Surrogate-model predictions

P63/mmc Tb(10-10)/Pm-3m Ti3InN(100) stack / ML-predicted r2SCAN+rVV10 / interface separation energy 2.6 J m⁻²
P63mc MoN(10-10) on Im-3m Ir3Ge7(100) / ML-predicted r2SCAN+rVV10 / interface separation energy 2.2 J m⁻²